Estimates from a network trained on simulations for known or invented materials (not simulated directly)

[ML-DFT-r2SCAN] Pd3As3Ga2 (Pmmm): ⟨ε2^inter⟩ (800–2500 nm) = 38.3
[ML-DFT-r2SCAN] Y3Au8Ga (R3m): ⟨ε2^inter⟩ (800–2500 nm) = 48.9
[ML-r2SCAN+rVV10] GaMo₃Te₃ (P6₃/m, hexagonal): ⟨ε2^inter⟩ (800–2500 nm) = 3.7
[ML-DFT-r2SCAN] Sc₂NiMgC (P4/mmm, tetragonal): ⟨ε2^inter⟩ (800–2500 nm) = 23.6
[ML-DFT-r2SCAN] Ag₂TaCu₃Pd₇ (Pmmm, orthorhombic): ⟨ε2^inter⟩ (800–2500 nm) = 42.1
[ML-DFT-r2SCAN] Al₄V₂Fe₅Cu₃Ge₁₀ (P2, monoclinic): ⟨ε2^inter⟩ (800–2500 nm) = 32.4
[ML-DFT-r2SCAN] YTm₃In₃Sn₄Mo₂ (P4/mmm, tetragonal): ⟨ε2^inter⟩ (800–2500 nm) = 35.3
[ML-DFT-r2SCAN] TiZrSn (P4/nmm, tetragonal): ⟨ε2^inter⟩ (800–2500 nm) = 29.8
[ML-DFT-r2SCAN] Ta₂InN (P6₃/mmc, hexagonal): ⟨ε2^inter⟩ (800–2500 nm) = 31.6
[ML-DFT-r2SCAN] Mg2Co3In (P-3m1): ⟨ε2^inter⟩ (800–2500 nm) = 31.0
[ML-DFT-r2SCAN] Ba₂CuSn₆Ge₇Pd₃ (I4/mmm, tetragonal): ⟨ε2^inter⟩ (800–2500 nm) = 51.5
[ML-DFT-r2SCAN] CaCo2B2 (Fddd): ⟨ε2^inter⟩ (800–2500 nm) = 29.6
[ML-DFT-r2SCAN] Mn₂Al₃Fe₇Ge₆ (P3̄1m, trigonal): ⟨ε2^inter⟩ (800–2500 nm) = 30.1
[ML-r2SCAN+rVV10] Ba2PdScSb2 (P-6m2): ⟨ε2^inter⟩ (800–2500 nm) = 6.4
[ML-DFT-r2SCAN] ZrZn₅ (P6̄2m, hexagonal): ⟨ε2^inter⟩ (800–2500 nm) = 30.7
[ML-DFT-r2SCAN] Ca₂Ta₅C₆ (R3̄m, rhombohedral): ⟨ε2^inter⟩ (800–2500 nm) = 28.3